# Learned estimates of DFT results for materials that may not exist (not first-principles results)

| Formula | Space group | Case | Method | Total energy change on exchanging the positions of two nearby atoms [eV] |
|---|---|---|---|---|
| PbSn2O4 | P42/mbc | pair of Pb_O and O_Pb antisite defects, charge: 0 | ML-r2SCAN meta-GGA | 5.6 |